formula  space group  method  E_f [eV atom⁻¹]
HfCr2TiTe  Cmmm  ML-r²SCAN+rVV10  -0.2